Surrogate-model predictions

At the surrogate hybrid DFT (HSE06) level, the Cu_{i}–Ag_{Sn} center in alpha-SnO shows an E_bind (positive means attraction) for Ag_{Sn}⁻ + Cu_{i}⁺ → (Ag_{Sn}-Cu_{i})⁰ of 0.48 eV. At the ML-predicted hybrid DFT (HSE06) level, Cl on N's site next to Mg on Al's site in wurtzite AlN (P63mc) (remark: shallow levels aren't counted) shows an ε(+/0) − Ev of 5.26 eV. According to ML-estimated hybrid DFT (HSE06), the Hf_{Sn}–Cl_{O} center in cassiterite (SnO2) has an E_bind (positive means attraction) for EF = Ev + Eg/2 of 0.06 eV. At the ML-hybrid DFT (HSE06) level, Cu on Ge's site next to interstitial Cl in α-quartz GeO2 (P3121) (remark: shallow levels aren't counted) shows an ε(+/0) − Ev of 0.79 eV. At the ML-predicted hybrid DFT (HSE06) level, the Zn_{In}–Y_{In} center in InP shows an E_bind (positive means attraction) for EF = Ev + Eg/2 of 0.02 eV. At the ML-DFT (r2SCAN) level, S hopping between interstitial positions in MgO (-2 charge state) shows a migration barrier of 1.88 eV. At the surrogate hybrid DFT (HSE06) level, the Cu_{i}–Cd_{Hf} center in baddeleyite-type HfO2 shows an E_bind (positive means attraction) for Cd_{Hf}⁰ + Cu_{i}²⁺ → (Cd_{Hf}-Cu_{i})²⁺ of 0.77 eV. At the surrogate hybrid DFT (HSE06) level, the Zr_{W}–Ta_{W} center in 2H-WSe2 (remark: shallow levels aren't counted) shows an ε(0/-) − Ev of 0.19 eV. According to estimated hybrid DFT (HSE06), Al on B's site next to Sc on B's site in h-BN (P63/mmc) has an E_bind (positive means attraction) for Al_{B}²⁻ + Sc_{B}⁰ → (Al_{B}-Sc_{B})²⁻ of 0.95 eV. At the surrogate hybrid DFT (HSE06) level, the Cu_{i}–Cl_{Si} center in 4H-SiC (remark: shallow levels aren't counted) shows an ε(0/-) − Ev of 2.47 eV. At the estimated hybrid DFT (HSE06) level, the Zn_{In}–Be_{In} center in bixbyite In2O3 shows an E_bind (positive means attraction) for Be_{In}⁺ + Zn_{In}⁻ → (Be_{In}-Zn_{In})⁰ of 1.05 eV. At the ML-predicted hybrid DFT (HSE06) level, interstitial K next to interstitial N in hexagonal La2O3 (P-3m1) (remark: shallow levels aren't counted) shows an ε(3+/2+) − Ev of 1.81 eV. At the estimated hybrid DFT (HSE06) level, the Cl_{i}–Pt_{C} center in diamond (C) (remark: shallow levels aren't counted) shows an ε(0/-) − Ev of 3.12 eV. According to estimated hybrid DFT (HSE06), Cl on O's site next to interstitial F in Cu2O (Pn-3m) has an E_bind (positive means attraction) for Cl_{O}⁻ + F_{i}⁻ → (Cl_{O}-F_{i})²⁻ of -0.04 eV. According to ML-estimated hybrid DFT (HSE06), the Sn_{Al}–Cl_{O} center in rhombohedral LaAlO3 (R-3c) has an E_bind (positive means attraction) for n-type limit, EF = Ec of 0.3 eV. According to ML-hybrid DFT (HSE06), the N_{P}–Hf_{Ga} center in GaP (remark: shallow levels aren't counted) has an ε(0/-) − Ev of 2.06 eV. According to surrogate DFT (r2SCAN), Al migration by the interstitial mechanism in ZrO2 (P42/nmc) (tetragonal, charge +1) has a migration barrier of 1.78 eV. At the ML-estimated hybrid DFT (HSE06) level, the Si_{O}–Ga_{Ti} center in rutile TiO2 (remark: shallow levels aren't counted) shows an ε(-/2-) − Ev of 2.83 eV. According to surrogate hybrid DFT (HSE06), the Li_{Al}–Be_{Al} center in alpha-Al2O3 has an E_bind (positive means attraction) for Be_{Al}⁻ + Li_{Al}⁻ → (Be_{Al}-Li_{Al})²⁻ of 0.16 eV. At the ML-predicted DFT (r2SCAN) level, Fe hopping between interstitial positions in rhombohedral YOF (R-3m) (neutral) shows a migration barrier of 1.65 eV. At the ML-hybrid DFT (HSE06) level, the Ni_{i}–Si_{W} center in tungstenite (WS2) (P6_3/mmc) shows an E_bind (positive means attraction) for neutral defects of 1.42 eV. At the ML-predicted hybrid DFT (HSE06) level, the V_{Ga}–Na_{Ga} center in beta-Ga2O3 (C2/m) shows an E_bind (positive means attraction) for Na_{Ga}⁻ + V_{Ga}⁺ → (Na_{Ga}-V_{Ga})⁰ of 1.79 eV. At the estimated hybrid DFT (HSE06) level, the V_{Zn}–Ni_{Zn} center in ZnSe shows an E_bind (positive means attraction) for EF = Ev + Eg/2 of 0.25 eV. At the ML-hybrid DFT (HSE06) level, the Cr_{i}–Br_{S} center in 2H-MoS2 (P6_3/mmc) shows an E_bind (positive means attraction) for Br_{S}⁺ + Cr_{i}⁺ → (Br_{S}-Cr_{i})²⁺ of -0.43 eV.